# Estimates from a network trained on simulations (not first-principles results)

At the ML-DFT-r2SCAN level, the (001) facet of Ti2AuN3 (No. 123) shows a work function of 5.1 eV.
According to ML-DFT-r2SCAN, ZrTe3 on InAs(110) has an interface energy of 0.4 J/m².
According to ML-r²SCAN+rVV10, amorphous 54.9SnO<sub>2</sub>-22Al<sub>2</sub>O<sub>3</sub>-23.2MgO (mol%) (remark: a learned potential made the glass) has a formation energy of -2.4 eV/atom.
At the ML model of the study of a defect (r²SCAN, against HSE06's band edges) level, an O<sub>i</sub> center in Cu<sub>2</sub>YSiS<sub>4</sub> (Pmn2<sub>1</sub>) (remark: further charges may be stable) shows a defect's formation energy in mid-gap, under the growth that favours it of 2.1 eV.
At the ML-r²SCAN+rVV10 level, the (101) surface of Ba<sub>3</sub>B<sub>2</sub>Sb<sub>4</sub> (Pnma) (from the bulk band edges) shows an ionization potential of 3.6 eV.
At the ML-r²SCAN+rVV10 level, Imm2 Cu2SnTe3(010) on Pm-3m BaSnO3(100), fit 3 (remark: this method failed a lab check) shows a work of separation of 0.6 J/m².
According to ML-DFT-r2SCAN, MgNbPd<sub>4</sub> (C2/m) has a bulk modulus of 162 GPa.
At the ML-r²SCAN+rVV10 level, amorphous P68B32 at 2.208 g/cm³ (remark: a learned potential made the glass) shows a Young's modulus of 105 GPa.
According to ML-DFT-r2SCAN, a neutral V<sub>Cu</sub> center in In<sub>2</sub>CoCu<sub>2</sub>AuSe<sub>2</sub> (C2/m) (Cu-rich) has a defect formation energy of 0.2 eV.
At the ML-r²SCAN+rVV10 level, TeO<sub>2</sub>(110)/Ni<sub>2</sub>In<sub>3</sub>(0001) (remark: this method failed a lab check) shows a work of separation of 1.1 J/m².
According to ML-DFT-r2SCAN, amorphous 91.3TeO<sub>2</sub>-8.7B<sub>2</sub>O<sub>3</sub> (mol%) (remark: a learned potential made the glass) has a static dielectric constant of 21.
According to ML-r²SCAN+rVV10, amorphous Hf52Si38Al10 oxide (remark: a learned potential made the glass) has a density of 6.0 g/cm³.
At the ML-r²SCAN+rVV10 level, amorphous 64ZrO<sub>2</sub>-20TiO<sub>2</sub>-16BaO (mol%) (remark: a learned potential made the glass) shows a formation energy of -3.6 eV/atom.
According to ML-DFT-r2SCAN, Sc<sub>3</sub>GeN (Pm-3m) has a predicted band gap of 0.0 eV.
At the ML-DFT-r2SCAN level, HfFe<sub>3</sub> (R-3m) shows a shear modulus of 91 GPa.
At the ML-r²SCAN+rVV10 with HSE06 band edges level, the SrF<sub>2</sub>(111)/cubic CdSe(100) heterojunction shows a valence offset (film less substrate) of -4.3 eV.